Estimates, from a fitted model

The ML-estimated work function of NiPdO2 (room temperature) is 5.22 eV.